Task: estimate the ML-DFT-HSE06 result for nickel tin oxide (NiSn2O5) [#11].
Answer: ε∞ 3.97

Q: What does ML-r²SCAN and r²SCAN+rVV10 give for ZnTeSeO5 [Cc]?
A: The ε∞ is 4.02.

Task: estimate the ML-DFT-r2SCAN result for Cu2Ge2O5 [C2].
Answer: r2SCAN-calculated ε_inf 4.24

Q: What does ML-DFT-r2SCAN give for Mg2SnGeSe4 [#82]?
A: The r2SCAN-calculated ε_inf is 7.89.

Task: estimate the ML-DFT-r2SCAN result for Ba2LaAlSe5 [Cmc21].
Answer: r2SCAN-calculated ε_inf 5.53

Task: estimate the ML-DFT-r2SCAN result for B2Bi4O9 [C2].
Answer: ε∞ 4.96

Q: What does ML-r²SCAN+U and HSE06 give for iron indium aluminum oxide (FeIn2AlO6) [#146]?
A: The ε∞ is 4.28.

Task: estimate the ML-DFT-HSE06 result for barium hexafluorostannate [#15].
Answer: ε∞ 2.22

Q: What does ML-DFT-r2SCAN give for Na2PbBr4 [I4/mmm]?
A: The r2SCAN-calculated ε_inf is 3.58.

Task: estimate the ML-DFT-HSE06 result for barium lithium cobalt oxide (BaLiCoO4) [#14].
Answer: ε∞ 4.01

Q: What does ML-DFT-r2SCAN give for gadolinium zinc mercury sulfide (Gd2ZnHgS5) [#2]?
A: The ε∞ is 6.89.

Task: estimate the ML-HSE06, on the structure from r²SCAN result for gadolinium pyrogermanate [#12].
Answer: ε∞ 3.22

Q: What does ML-DFT-r2SCAN give for Sr3Ga3Pt2SbO14 [#150]?
A: The r2SCAN-calculated ε_inf is 3.94.

Task: estimate the ML-DFT-r2SCAN result for In4Ti3O12 [P42/mcm].
Answer: r2SCAN-calculated ε_inf 5.31

Q: What does ML-DFT-HSE06 give for Al3Fe4As6S6 [#6]?
A: The ε∞ is 11.8.

Q: What does ML-DFT-r2SCAN give for strontium lanthanum fluoride (Sr3LaF9) [#156]?
A: The r2SCAN-calculated ε_inf is 2.36.

Task: estimate the ML-r²SCAN+rVV10 and HSE06 result for silver indium tin selenide (AgInSn2Se6) [#15].
Answer: ε∞ 7.79

Q: What does ML-DFT-r2SCAN give for BaCaZr2O6 [Amm2]?
A: The ε∞ is 4.20.

Q: What does ML-r²SCAN+U and HSE06 give for V3Zn3In2GaO12 [#12]?
A: The ε∞ is 4.28.

Q: What does ML-DFT-r2SCAN give for NaGeO(OH)3 [R-3]?
A: The ε∞ is 2.49.

Q: What does ML-DFT-r2SCAN give for BiHfSbO6 [#163]?
A: The ε∞ is 4.74.

Task: estimate the ML-DFT-HSE06 result for francium platinum oxide (Fr2Pt3O4) [#71].
Answer: ε∞ 4.94

Task: estimate the ML-DFT-r2SCAN result for ytterbium yttrium tantalum oxide (Yb2YTaO6) [#14].
Answer: r2SCAN-calculated ε_inf 7.40

Task: estimate the ML-DFT-HSE06 result for GaUCl6 [C2/m].
Answer: ε∞ 3.69

Q: What does ML-DFT-HSE06 give for TlAlTeO6 [#163]?
A: The ε∞ is 4.03.

Task: estimate the ML-r²SCAN and r²SCAN+rVV10 result for barium zinc cadmium selenide (Ba3Zn2Cd4Se9) [#29].
Answer: ε∞ 6.04

Q: What does ML-DFT-HSE06 give for K12Ca4Co3MoO18 [#15]?
A: The ε∞ is 3.34.

Q: What does ML-r²SCAN and r²SCAN+rVV10 give for calcium gallium arsenide (Ca3Ga2As4) [#58]?
A: The ε∞ is 10.3.

Task: estimate the ML-r²SCAN and r²SCAN+rVV10 result for scandium indium selenide (ScIn3Se6) [#160].
Answer: ε∞ 8.7

Q: What does ML-HSE06, on the structure from r²SCAN give for BiGaO3 [Cm]?
A: The ion-clamped dielectric constant from the HSE06 hybrid functional is 4.88.

Q: What does ML-DFT-HSE06 give for Cs2Cu2TeS [#59]?
A: The ε∞ is 4.15.

Q: What does ML-DFT-r2SCAN give for zirconium tin oxide (Zr3SnO8) [#206]?
A: The r2SCAN-calculated ε_inf is 4.87.